These calculated values have been blurred a little, so none is exact.

At the approximate DFT (r2SCAN) level, the band offset shift (Si₀.₅Ge₀.₅ − Si) for Sn in place of Ge or Si at the interface of Si0.5Ge0.5 on Si(001) (0.84×10¹⁴ per cm²) (remark: the alloy is an ordered stand-in) is -0.01 eV.
The entry for substitutional Ge on the Si site at the GaP/Si(001) interface (1.69×10¹⁴ cm⁻²) records the approximate DFT (r2SCAN) band offset shift (GaP − Si) as about -0.02 eV.
With exchange and correlation described by approximate DFT (r2SCAN), the change in band lineup (In₀.₂₅Ga₀.₇₅N minus GaN) for the Al-on-Ga or Al-on-In substitutional defect at the interface of In₀.₂₅Ga₀.₇₅N on (0001) GaN (2.85×10¹⁴ cm⁻²) is 0.0 eV.
Question: For Sn in place of Ge or Si at the interface of Ge on Si(001) (1.69×10¹⁴ per cm²), what is the change in band offsets (germanium relative to silicon) in approximate hybrid DFT (HSE06)? Answer: 0.0 eV.
Within the approximate hybrid DFT (HSE06) approximation, the change in band lineup (In₀.₅Ga₀.₅P minus GaAs) for the Al-on-Ga or Al-on-In substitutional defect at the interface of In₀.₅Ga₀.₅P on (001) GaAs (1.56×10¹⁴ cm⁻²) takes the value about 0.00 eV.
For carbon occupying Ge or Si lattice sites at the interface of Si₀.₇₅Ge₀.₂₅ on (110)-oriented silicon (1.19×10¹⁴ cm⁻²) (remark: the alloy is an ordered stand-in), approximate DFT (r2SCAN) gives the band offset shift (Si₀.₇₅Ge₀.₂₅ − Si) as 0.02 eV.
The table lists the approximate hybrid DFT (HSE06) change in band lineup (AlAs minus GaAs) for interstitial H at the AlAs/GaAs(001) interface (1.56×10¹⁴ cm⁻²) (remark: a nearly equal site gives another shift) as -0.09 eV.
